Estimates for ideal, clean interfaces

{"formula": "P63/mmc Zr(10-11) on P63/mmc Ru(0001)", "xc": "ML-estimated r2SCAN+rVV10", "work of separation W_sep [J m-2]": 4.9}
{"formula": "Im-3m W(110) on F-43m ScNiSb(110)", "xc": "ML-estimated r2SCAN+rVV10", "remark": "this method failed a lab check: work of separation", "work of separation W_sep [J m-2]": 3.8}